Surrogate-model predictions for materials that may not exist:

With ML-r2SCAN+rVV10, we obtain for a Pd20Te7 (11-20) [R-3]/La2Hf2O7 (110) [Fd-3m] stack (remark: this method failed a lab check) an ideal work of separation (W_sep) of 0.8 J m⁻².
Calculations on Ima2 Ba2In2O5(100) on I4/mmm Na4OI2(001) with ML-r2SCAN+rVV10 (remark: this method failed a lab check) yield an ideal work of separation (W_sep) of 0.8 J m⁻².
With ML-r2SCAN+rVV10, we obtain for a RbMnF3 (100) [Pm-3m]/W (110) [Im-3m] stack (remark: this method failed a lab check) an ideal work of separation (W_sep) of 1.3 J m⁻².
Calculations on an Ir4Si5 (001) [P2_1/m]/NaScO2 (10-14) [R-3m] stack with ML-r2SCAN+rVV10 (remark: this method failed a lab check) yield an ideal work of separation (W_sep) of 1.5 J m⁻².